{"compound": "Ccce AuSn4(001) on I4/mcm Ta2Si(112)", "method": "ML-r2SCAN+rVV10", "remark": "this method failed a lab check", "ideal work of separation [J/m²]": 2.71}
{"compound": "MgNi2B", "space_group": "Pnma", "method": "ML-DFT (r2SCAN)", "electron-phonon resistivity at 300 K [μΩ cm]": 19.1}
{"compound": "film of NiAl(110) on LiCl(001)", "method": "ML-r2SCAN+rVV10 with HSE06 band edges", "n-type Schottky barrier height [eV]": 4.51}
{"compound": "CoKO2", "space_group": "P6_3mc", "method": "ML-r2SCAN+U", "incompressibility [GPa]": 91}